Machine-learning estimates, not calculations

ML-HSE06 predicts that interstitial Ta atoms carrying total charge +4 in monoclinic ZrO2 has a migration barrier of 2.29 eV. ML-HSE06 gives Mn on Al's site next to Na on Al's site in wurtzite AlN (P63mc) (remark: shallow levels aren't counted) a (-1/-2) level measured from the valence band maximum of 2.4 eV. ML-estimated r2SCAN predicts that W migration by the vacancy mechanism in GaP (F-43m) (zinc-blende, on Ga's site, paired with a vacancy of Ga, charge -2) has a migration barrier of 2.45 eV. ML-estimated HSE06 gives substitutional Mg on the La site in the first coordination shell of the Ca_La substitutional defect in hexagonal La2O3 a binding energy (positive if they attract) (between neutral defects) of 0.63 eV. estimated HSE06 gives a complex of interstitial Mn and substitutional Zn on the Ge site at nearest-neighbour separation in SiGe, ordered as zinc blende (the real alloy is random) a charge-conserving binding energy for Zn_Ge(-2) + Mn_i(+2) + h⁺ → Zn_Ge–Mn_i(+1) of 1.71 eV. surrogate HSE06 predicts that a complex of tungsten replacing a hafnium atom and an O_i interstitial in polar orthorhombic HfO2 (Pca21) (remark: shallow levels aren't counted) has a transition level above valence band (-5/-6) of 5.33 eV. ML-HSE06 predicts that a complex of a single Re atom replacing Zn and the Hf-on-Zn substitution at nearest-neighbour separation in zinc-blende ZnS (F-43m) has a binding energy (positive if they attract) (Hf_Zn(0) + Re_Zn(0) → Hf_Zn–Re_Zn(0)) of 0.67 eV. surrogate HSE06 gives Al on O's site next to Ca on Al's site in alpha-Al2O3 (R-3c) an association energy for Al_O(0) + Ca_Al(-1) → Al_O–Ca_Al(-1) of 0.65 eV. ML-r2SCAN predicts that Cl migration by the vacancy mechanism in Mo (Im-3m) (bcc, on Mo's site, paired with a vacancy of Mo) has an activation energy for migration of 1.43 eV. estimated HSE06 predicts that an extra O atom between lattice sites directly beside the Te_O substitutional defect in β-Ga2O3 (remark: shallow levels aren't counted) has a transition level below conduction band (+5/+4) of 3.7 eV. ML-estimated HSE06 predicts that Ga on O's site next to P on Si's site in HfSiO4 (I41/amd) (remark: shallow levels aren't counted) has a position of the +6/+4 level above the VBM of 1.33 eV. ML-HSE06 gives a nearest-neighbor pair of a Li atom at an interstitial site and an extra, interstitial Cu atom in α-quartz SiO2 a binding energy in the neutral charge state of 4.14 eV. ML-predicted HSE06 predicts that Nb on Ga's site next to Ti on Ga's site in zinc-blende GaAs (F-43m) has a binding energy associated with Nb_Ga(0) + Ti_Ga(0) → Nb_Ga–Ti_Ga(0) of 0.18 eV. ML-estimated HSE06 gives a complex of Ag in place of one In atom and Be on the In site in bixbyite In2O3 (Ia-3) (remark: shallow levels aren't counted) a -1/-2 level, VBM-referenced of 1.88 eV. ML-HSE06 gives an interstitial C atom as a nearest neighbour of a single Sn atom replacing Zn in wurtzite ZnO (remark: shallow levels aren't counted) a transition level above valence band (+4/+3) of 0.19 eV. ML-estimated r2SCAN gives Nb interstitial [+4] in GeO2 (P3121) (α-quartz) a migration energy of 1.01 eV. estimated HSE06 predicts that a single Sc atom replacing Hf with Ti on the Zr sublattice as its nearest neighbour in Hf0.5Zr0.5O2 in hafnia's polar orthorhombic form, with Hf and Zr in alternate (001) planes has a charge-conserving binding energy for Sc_Hf(0) + Ti_Zr(0) → Sc_Hf–Ti_Zr(0) of 0.14 eV. ML-HSE06 predicts that Nb on Zn's site next to Zn on Ga's site in InGaZnO4 (P2/m) (an ordered alloy) has a binding energy for E_F pinned at mid-gap of 1.13 eV. ML-estimated HSE06 gives Y on Ga's site next to interstitial Mn in zinc-blende GaSb a neutral complex dissociation energy of 0.2 eV. ML-r2SCAN predicts that interstitially diffusing Ta carrying total charge +5 in TiO2 (anatase) has a migration barrier of 2.29 eV. surrogate HSE06 gives In substituting for Si next to a single H interstitial in β-Si3N4 a binding energy (attraction positive) for In_Si(-1) + H_i(+1) → In_Si–H_i(0) of 1 eV. ML-HSE06 predicts that Na on Si's site next to Re on Si's site in ZrSiO4 (I41/amd) (remark: shallow levels aren't counted) has a location of ε(+1/0) above the valence band edge of 1.84 eV. estimated HSE06 gives the nearest-neighbour pair of an interstitial O atom and interstitial Cl in 4H-SiC (remark: shallow levels aren't counted) a +1/-1 ionization level above the VBM of 2.13 eV. surrogate HSE06 predicts that a complex of Cd occupying one Ga site and the Ga_N substitutional defect at nearest-neighbour separation in wurtzite GaN (remark: shallow levels aren't counted) has a transition level above valence band (0/-1) of 2.62 eV. ML-predicted HSE06 gives one C atom in place of a host As atom in the first coordination shell of a single Mo atom replacing B in cubic BAs (remark: shallow levels aren't counted) a +2/+1 level, VBM-referenced of 0.57 eV. estimated HSE06 predicts that Ge on Y's site next to Mo on Y's site in bixbyite Y2O3 has a pair binding energy for a Fermi level at mid-gap of 0.27 eV. ML-r²SCAN predicts that migration of the vanadium interstitial in bulk 2H-MoS2 (q=0) has a migration barrier of 1.34 eV. estimated HSE06 gives the O_F substitutional defect and a single Si atom replacing F on neighbouring sites in CaF2 (Fm-3m) (remark: shallow levels aren't counted) a distance of the +5/+4 level below the conduction band of 8.51 eV. estimated HSE06 predicts that the 1NN complex of Li substituting for B with substitutional Zn on the B site in c-BN has a binding energy, neutral complex from neutral partners of 1.13 eV. surrogate r2SCAN gives vacancy-mediated Si_N (V_N partner) in TaN (P-6m2) (WC-type) a migration enthalpy of 5.25 eV. ML-HSE06 predicts that Bi on the C sublattice directly beside Ga substituting for C in diamond has an association energy for Bi_C(+1) + Ga_C(0) → Bi_C–Ga_C(+1) of 1.24 eV. surrogate r2SCAN gives the interstitial Co atom in charge state +3 in LiTaO3 (rhombohedral) a hopping barrier for long-range diffusion of 2.25 eV.